# Output of a DFT surrogate for possibly hypothetical materials (not calculations)

We ran ML-HSE06 on a Sn_Sb center in Ca2LaO6Sb in #7 (remark: further charges may be stable) and found that its transition level above valence band (+1/0) is 0.68 eV.
We ran ML-r²SCAN+rVV10 on the B2 LiTl(100)/cubic SrF2(110) interface, fit 2 (remark: this method failed a lab check) and found that its work of separation is 0.67 J/m².
When Cl10CsILa2Sn2 in #2 is calculated with ML-r²SCAN+rVV10, the electron effective mass is 6.0 m_e.
When a Mg_Ga center in BiGaIr2S6 in #11 is calculated with ML-r²SCAN with HSE06 band edges (remark: further charges may be stable), the transition level above valence band (0/-1) is 0.05 eV.
We ran ML-r2SCAN on Ga2Sr in #191 and found that its plasma frequency is 3.88 eV.
When rhombohedral InF3(01-12) on a cubic InP(100) substrate is calculated with ML-r²SCAN+rVV10 with HSE06 band edges, the valence offset (film less substrate) is -4.91 eV.
We ran ML-r²SCAN+rVV10 on bilayer Nb2Te6I (remark: this method failed a lab check) and found that its work of separation is 0.309 J/m².
When NiAl(110) on KTaO3(110) (cubic perovskite structure) is calculated with ML-r²SCAN+rVV10 with HSE06 band edges, the electron barrier is -0.42 eV.
We ran ML-r2SCAN on S4Te2W3 in #15 and found that its mean lattice thermal conductivity with one isotope of each element at 300 K by the Boltzmann equation in r2SCAN is 42 W/(m K).
We ran ML-r2SCAN on BaGa2GeS6 in #1 and found that its electronic permittivity is 5.27.
We ran ML-r²SCAN+U on AuCu2F8 in #12 and found that its estimated band gap is 0.00 eV.
We ran ML-r²SCAN+rVV10 on amorphous Al63Hf28Nb9 oxide (remark: a learned potential made the glass) and found that its Young's modulus is 149 GPa.
We ran ML-HSE06 + SOC on Al0.625Ga0.375As0.5Sb0.5/In0.1875Ga0.8125Sb on In0.75Al0.25As(001) (remark: this method failed a lab check) and found that its electron barrier from the first layer into the second is -0.23 eV.
When the Pt_Pd–Pd_Pt double antisite in GaLaPdPt in #187 (charge: 0) is calculated with ML-r2SCAN, the energy to exchange two nearby atoms is 0.28 eV.
When C5Sr2Ti4 in #164 is calculated with ML-PBEsol, the bulk modulus is 134 GPa.
When Ga4V2O11 in P21/c is calculated with ML-r2SCAN, the hole mass is 8.4 m_e.